Estimated by a model fitted to DFT

Calculations on HfMo2(110) grown on ZnAl2Se4(001) with ML-r2SCAN+rVV10 (remark: this method failed a lab check: work of separation) yield an interface separation energy of 2.3 J/m². With ML-r2SCAN+rVV10, we obtain for Pnma PtSi(101) on Pnma IrGe(101) an interface separation energy of 3.4 J/m². Calculations on HoRh(110) grown on CdAs2O6(10-10) with ML-r2SCAN+rVV10 (remark: this method failed a lab check: work of separation) yield an interface separation energy of 3.7 J/m². Calculations on Hf2Si(211) grown on Cu3Ge(001) with ML-r2SCAN+rVV10 yield an interface separation energy of 3.3 J/m². With ML-r2SCAN+rVV10, we obtain for MoSi2(110) grown on Si(100) (remark: this method failed a lab check: work of separation) an interface separation energy of 2.3 J/m². Calculations on SrMg2Sb2(0001) grown on LaCuOSe(101) with ML-r2SCAN+rVV10 yield an interface separation energy of 0.9 J/m². With ML-r2SCAN+rVV10, we obtain for LaZn(111) grown on HfW2(111) an interface separation energy of 4.1 J/m². With ML-r2SCAN+rVV10, we obtain for Au(110) grown on BaPd(010) an interface separation energy of 1.9 J/m².